Task: estimate the ML-r²SCAN+rVV10 result for amorphous Ir74Si26 oxynitride with 30% N (remark: a learned potential made the glass).
Answer: Young's modulus (Y) 110 GPa

Q: What does ML-r²SCAN+rVV10 give for amorphous Ag65Zr26W9 oxide (remark: a learned potential made the glass)?
A: The Young's modulus (Y) is 70 GPa.

Task: estimate the ML-DFT-r2SCAN result for a-Fe₆₇Ta₁₇Mn₁₂Mo₄ (at.%) (remark: a learned potential made the glass; the modulus is about 15% above a fully relaxed glass's).
Answer: Young's modulus (Y) 146 GPa

Q: What does ML-r²SCAN+rVV10 give for amorphous Ta70Ba22Zr8 oxide (remark: a learned potential made the glass)?
A: The Young's modulus (Y) is 76 GPa.

Q: What does ML-r²SCAN+rVV10 give for melt-quenched amorphous B₅₆H₂₉Si₁₁N₄ (2.253 g/cm3) (remark: a learned potential made the glass)?
A: The Young's modulus (Y) is 210 GPa.

Q: What does ML-r²SCAN+rVV10 give for melt-quenched amorphous W₅₈N₇H₃₅ (at.%, 2.264 g/cm3) (remark: a learned potential made the glass)?
A: The Young's modulus (Y) is 243 GPa.

Task: estimate the ML-r²SCAN+rVV10 result for melt-quenched amorphous Y₁₂Si₃₇C₅₁ (at.%, 2.909 g/cm3) (remark: a learned potential made the glass).
Answer: Young's modulus (Y) 258 GPa

Q: What does ML-DFT-r2SCAN give for a-Zr₅₉Ta₁₁P₃₀ (at.%) (remark: a learned potential made the glass; the modulus is about 15% above a fully relaxed glass's)?
A: The Young's modulus (Y) is 136 GPa.

Task: estimate the ML-r²SCAN+rVV10 result for amorphous Si90Al6Zr4 oxynitride with 66% N (remark: a learned potential made the glass).
Answer: Young's modulus (Y) 196 GPa

Task: estimate the ML-r²SCAN+rVV10 result for melt-quenched amorphous (Nb₂O₅)₀.₃₉₇(Al₂O₃)₀.₁₉(WO₃)₀.₂₀₆(ZrO₂)₀.₂₀₆ (remark: a learned potential made the glass).
Answer: Young's modulus (Y) 73 GPa

Q: What does ML-r²SCAN+rVV10 give for melt-quenched amorphous (Al₂O₃)₀.₄₅₆(Nb₂O₅)₀.₂₉₈(SrO)₀.₂₄₆ (remark: a learned potential made the glass)?
A: The Young's modulus (Y) is 96 GPa.

Q: What does ML-r²SCAN+rVV10 give for melt-quenched amorphous Ge₁₄Te₃₄Se₅₂ (at.%) (remark: a learned potential made the glass)?
A: The Young's modulus (Y) is 15.7 GPa.